A fitted model's guesses for real and hypothetical materials (not simulated directly).

| compound | space group | case | theory | remark | result |
|---|---|---|---|---|---|
| β-Ga0.5Al1.5O3/β-Al0.75In0.5Ga0.75O3 heterostructure, coherently strained to (001)-oriented β-Al1.5In0.5O3 | - | - | an ML model of a dielectric-dependent hybrid + SOC | this method failed a lab check | barrier height for electrons going from β-Al1.5Ga0.5O3 to β-Al0.75In0.5Ga0.75O3 -1.21 eV |
| orthorhombic WAlLaO6 | Pna2_1 | temperature: 300 | ML-r2SCAN | - | direction-averaged phonon thermal conductivity of the isotopically pure crystal at 300 K from the Boltzmann transport equation with r2SCAN 5.0 W/mK |
| monoclinic Au4CaBaF24 | P2_1 | - | ML-r2SCAN and r2SCAN+rVV10 | - | total (electronic + ionic) dielectric constant 4.62 |
| amorphous La-Si-Al-O-N (cation ratio La:Si:Al = 49:34:17, N/(N+O) = 0.08) | - | - | an ML model of a learned potential | - | density ρ 4.71 g/cm³ |